Surrogate-model predictions

Hf(0001)/YPO₄(100) interface | surrogate r²SCAN+rVV10 (remark: this method failed a lab check: a work of adhesion's change between two substrates) | work of separation: 1.48 J/m2
film of Zr₅Ge₃(0001) on Ir₂P(111) | surrogate r²SCAN+rVV10 | work of separation: 4.05 J/m2
film of Pt(110) on ThIr₅(10-10) | surrogate r²SCAN+rVV10 | work of separation: 4.6 J/m2
film of LaPt₂(110) on Bi₂S₃(100) | surrogate r²SCAN+rVV10 (remark: this method failed a lab check: work of separation) | work of separation: 1.53 J/m2
Pd(001)/Al₂SiO₅(101) interface | surrogate r²SCAN+rVV10 (remark: this method failed a lab check: a work of adhesion's change between two substrates) | work of separation: 1.03 J/m2
Fd-3m HfW2(110) on Fm-3m MgO(100) | surrogate r²SCAN+rVV10 (remark: this method failed a lab check: work of separation) | work of separation: 1.52 J/m2
P-3m1 Sc2C(0001) on Pnma LaAsTe(001) | surrogate r²SCAN+rVV10 (remark: this method failed a lab check: work of separation) | work of separation: 1.68 J/m2
film of Hf₅Te₄(100) on SrO(100) | surrogate r²SCAN+rVV10 (remark: this method failed a lab check: work of separation) | work of separation: 0.28 J/m2